ML estimates for real and hypothetical materials (not first-principles results):

Calculations on the (010) facet of O₄Sc₃ (space group P-1, triclinic) with ML-r²SCAN yield an E − E_VBM of occupied surface states of 0.225 eV.
Calculations on MgIn2NiAs2 (space group F-43m) with ML-r²SCAN yield a theoretical density of 6.00 g/cm³.
With ML-r²SCAN, we obtain for Ca₂In₂Ni₄PdSn₃ (space group Cmmm, orthorhombic) a D(E_F) of 0.521 per eV per atom.
With ML-r²SCAN, we obtain for NbCu7 (space group Fm-3m) a CIELAB lightness L* of 83.7.